# ML estimates (not simulated directly)

With ML-r²SCAN, we obtain for the (113) face of BHfNiRu2 (No. 123) a work function φ of 4.53 eV.